Estimates for ideal, clean interfaces

According to ML-estimated r2SCAN+rVV10, a diplatinum silicide (112)/yttrium scandate (100) stack (remark: this method failed a lab check: work of separation) has a work per unit area to separate the interface into two free surfaces of 1.63 J/m².

At the ML-estimated r2SCAN+rVV10 level, P-421c Pd4Se(100) on I-42d MgSiAs2(100) (remark: this method failed a lab check: work of separation) shows a work per unit area to separate the interface into two free surfaces of 2.87 J/m².

According to ML-estimated r2SCAN+rVV10, a ScPt(110)/lanthanum rhodate (001) stack (remark: this method failed a lab check: work of separation) has a work per unit area to separate the interface into two free surfaces of 3.44 J/m².

At the ML-estimated r2SCAN+rVV10 level, Im-3m W(110) on P-3m1 Cs2PtC2(10-10) (remark: this method failed a lab check: work of separation) shows a work per unit area to separate the interface into two free surfaces of 0.64 J/m².

At the ML-estimated r2SCAN+rVV10 level, a Co2FeAl(100)/Ti2GaC(0001) stack shows a work per unit area to separate the interface into two free surfaces of 4.86 J/m².

According to ML-estimated r2SCAN+rVV10, Pm-3m ScRh3(100) on Fm-3m SrSe(100) (remark: this method failed a lab check: work of separation) has a work per unit area to separate the interface into two free surfaces of 1.51 J/m².

At the ML-estimated r2SCAN+rVV10 level, a LaCu2(0001)/tantalum nitride (11-20) (P-6m2) stack shows a work per unit area to separate the interface into two free surfaces of 2.99 J/m².

At the ML-estimated r2SCAN+rVV10 level, a titanium aluminide (110)/praseodymium oxysulfide (0001) stack (remark: this method failed a lab check: work of separation) shows a work per unit area to separate the interface into two free surfaces of 1.33 J/m².

According to ML-estimated r2SCAN+rVV10, Pm-3m ScPt3(111) on Fm-3m SrCl2(111) (remark: this method failed a lab check: work of separation) has a work per unit area to separate the interface into two free surfaces of 0.63 J/m².

According to ML-estimated r2SCAN+rVV10, Im-3m Na(110) on P4/mbm Nb3Si2(100) has a work per unit area to separate the interface into two free surfaces of 1.26 J/m².

At the ML-estimated r2SCAN+rVV10 level, a TiRu(110)/CaTi2O4(021) stack shows a work per unit area to separate the interface into two free surfaces of 3.68 J/m².

At the ML-estimated r2SCAN+rVV10 level, ruthenium aluminide (110) on top of scheelite-structured lead tungstate (101) (remark: this method failed a lab check: a work of adhesion's change between two substrates) shows a reversible work per unit area to separate the interface into two free surfaces of 0.75 J/m².

According to ML-estimated r2SCAN+rVV10, a Pd3Sn(110)/LaPt2(110) stack has a work per unit area to separate the interface into two free surfaces of 3.56 J/m².

At the ML-estimated r2SCAN+rVV10 level, Fd-3m TiW(100) [bcc (100)] on P213 FeSi(100) (remark: this method failed a lab check: work of separation) shows a work per unit area to separate the interface into two free surfaces of 5.23 J/m².

At the ML-estimated r2SCAN+rVV10 level, an YPt3(100)/SrP(10-10) stack (remark: this method failed a lab check: work of separation) shows a work per unit area to separate the interface into two free surfaces of 2.76 J/m².

At the ML-estimated r2SCAN+rVV10 level, a LiZn(100)/potassium fluoride (100) stack (remark: this method failed a lab check: work of separation) shows a work per unit area to separate the interface into two free surfaces of 0.39 J/m².